These calculated values have been blurred a little, so none is exact

θ-Al2O3, N occupying one O site as a nearest neighbour of F substituting for O by approximate HSE06 → defect-pair binding energy for F_O(-1) + N_O(-1) → F_O–N_O(-2) -0.07 eV
diamond cubic Si [Fd-3m], Sn substituting for Si next to N occupying one Si site by approximate HSE06 → complex binding energy, N_Si(0) + Sn_Si(0) → N_Si–Sn_Si(0) 0.24 eV
monoclinic HfO2, Nb_Hf substitution paired with a hydrogen atom at an interstitial site by approximate HSE06 → energy lowering upon pairing, Nb_Hf(0) + H_i(+1) → Nb_Hf–H_i(+1) 0.24 eV
Hf0.5Zr0.5O2 in hafnia's polar orthorhombic form, with Hf and Zr in alternate (001) planes, S on interstitial sites with charge +2 by approximate r2SCAN → kinetic barrier to long-range diffusion (along [1 0 0]) 1.26 eV
hexagonal GaN, P on the N site beside F at a N site by approximate HSE06 → complex binding energy with E_F at the conduction band's bottom 1.24 eV
monoclinic Ga2O3, Be_Ga substitution paired with N substituting for O by approximate HSE06 (remark: Be_Ga–N_O(+6) has rearranged away from the named sites; the host may rearrange around Be_Ga–N_O(+6); Be_Ga–N_O(+6) may not be converged) → pair binding energy at total charge +6 2.45 eV
2H-MoS2 [P63/mmc], Cl on S's site by approximate HSE06 → transition level above valence band (+1/0) 0.88 eV
wurtzite AlN, Be on Al's site next to a vacancy of N by approximate HSE06 → transition level below conduction band (+1/0) 3.9 eV
4H-SiC, interstitial F beside Be at a Si site by approximate HSE06 (remark: Be_Si–F_i can rearrange into a lower defect) → transition level for 0/-1 relative to the VBM 0.68 eV